Machine-learning estimates, not calculations

half-Heusler LiAlGe(110) on a stannite-type Cu2CdGeTe4(110) substrate
functional: ML-estimated r2SCAN+rVV10
W_sep: 0.91 J/m²

hexagonal Y5Ge3(10-10) on a cubic BaF2(110) substrate
functional: ML-estimated r2SCAN+rVV10
remark: this method failed a lab check: work of separation
W_sep: 1.12 J/m²

cubic La(110) on a tetragonal PrOCl(001) substrate
functional: ML-estimated r2SCAN+rVV10
remark: this method failed a lab check: work of separation
W_sep: 0.59 J/m²

tetragonal Hf2Si(001) on an anti-Ruddlesden-Popper Na4OI2(001) substrate
functional: ML-estimated r2SCAN+rVV10
remark: this method failed a lab check: work of separation
W_sep: 0.55 J/m²